Surrogate-model predictions

Q: What does ML-predicted HSE06 give for magnesium on the gallium site beside calcium at a gallium site in beta-Ga2O3?
A: The neutral-state association energy is 0.55 eV.

Task: estimate the ML-predicted HSE06 result for the Si_N substitutional defect next to one P atom in place of a host N atom in wurtzite AlN.
Answer: binding energy (positive if they attract) (between neutral defects) 0.44 eV

Task: estimate the ML-estimated HSE06 result for the Y_Zn-V_O pair in wurtzite ZnO (P63mc).
Answer: binding energy (positive if they attract) (between neutral defects) -0.09 eV

Task: estimate the ML-predicted HSE06 result for the Sn_Y substitutional defect and a single Al atom replacing Y side by side in cubic Y2O3.
Answer: neutral complex dissociation energy 0.38 eV

Task: estimate the surrogate HSE06 result for one Sn atom in place of a host Ga atom and Ti at a site normally held by Ga on neighbouring sites in wurtzite GaN.
Answer: binding energy (positive if they attract) (Fermi level at the valence band's top) -0.42 eV

Task: estimate the surrogate HSE06 result for B on Hf's site next to interstitial N in monoclinic HfO2.
Answer: binding energy at E_F = mid-gap 1.56 eV

Q: What does surrogate HSE06 give for Se substituting for C immediately neighbouring substitutional B on the C site in 3C-SiC?
A: The binding energy associated with B_C(-1) + Se_C(+2) → B_C–Se_C(+1) is 0.97 eV.

Task: estimate the estimated HSE06 result for the Se_O-Ni_i complex in cassiterite (SnO2).
Answer: binding energy for E_F pinned at the conduction band's bottom 0.38 eV